Learned estimates of DFT results for possibly hypothetical materials (not simulated directly)

Within ML-r²SCAN, Ca2GeO4 (space group Pna2_1, #33) is found to have a static dielectric constant ε0 of 9.9.
Within ML-r2SCAN and r2SCAN+rVV10, LaY2Sb3O9 (space group R3m) is found to have a static dielectric constant ε0 of 11.3.
Sr6GeO8 (space group Fm-3m, #225) was studied in ML-r²SCAN, where its static dielectric constant ε0 equals 14.2.
Within ML-r²SCAN, NiWO4 (space group P4/nbm) is found to have a static dielectric constant ε0 of 14.1.
Within ML-r2SCAN and r2SCAN+rVV10, K2RbAs3Pb3 (space group Pmmn, #59) is found to have a static dielectric constant ε0 of 16.0.
Within ML-HSE, Zn(NO3)2 (space group R-3, #148) is found to have a static dielectric constant ε0 of 6.09.
Within ML-r2SCAN+U and HSE06, C9H10O4 (space group P1, #1) is found to have a static dielectric constant ε0 of 3.74.
Within ML-r²SCAN, C14H18Br2HgN2 (space group P21/m) is found to have a static dielectric constant ε0 of 4.78.
Within ML-r²SCAN, Sr4SmCuO6 (space group F222, #22) is found to have a static dielectric constant ε0 of 16.8.
Within ML-r2SCAN and r2SCAN+rVV10, Na4CaMoSeCl7 (space group Pc, #7) is found to have a static dielectric constant ε0 of 6.6.
Nd(ClO4)3 (space group P63/m) was studied in ML-r²SCAN, where its static dielectric constant ε0 equals 6.31.
Within ML-r2SCAN+U and HSE06, Na2Mn(SO4)2 (space group P2_1/c, #14) is found to have a static dielectric constant ε0 of 6.6.